Estimates for ideal, clean interfaces

Cmcm Nb₂B₃(111)/Im3̄m Fe(110) junction
functional: ML-r²SCAN+rVV10
work of separation: 4.06 J/m²